Estimates for ideal, clean interfaces

With ML-estimated r2SCAN+rVV10, we obtain for lanthanum antimonide (100) [Fm-3m] covered by ZrRh3(110) [Pm-3m] an interfacial work of separation of 2.74 J m-2.